Estimates for ideal, clean interfaces

[ML-predicted r2SCAN+rVV10] film of cubic ZrO₂ (110) on Cu₂GeS₃ (010): work of separation per unit area = 1.49 J/m²
[ML-predicted r2SCAN+rVV10] Cmcm TiSi2(001) on P63/mmc CrSb(10-10): work of separation per unit area = 1.78 J/m²
[ML-predicted r2SCAN+rVV10] film of Li₂O (111) on CoAsS (100): work of separation per unit area = 0.42 J/m²
[ML-predicted r2SCAN+rVV10] I4/mmm TiAl3(112) on P21/c LaTaO4(100) (remark: this method failed a lab check: work of separation): work of separation per unit area = 1 J/m²
[ML-predicted r2SCAN+rVV10] Pm-3m HoRh(110) on Pnma Ca3SiO(100) (remark: this method failed a lab check: work of separation): work of separation per unit area = 1.29 J/m²
[ML-predicted r2SCAN+rVV10] film of Dy (101̄1) on Pt₆Si₅ (001): work of separation per unit area = 4.09 J/m²
[ML-predicted r2SCAN+rVV10] film of NaAlF₄ (010) on HfPdSn (110): work of separation per unit area = 0.47 J/m²
[ML-predicted r2SCAN+rVV10] Pm-3n Mo3Si(111) on Cmcm TiSi2(010): work of separation per unit area = 4.43 J/m²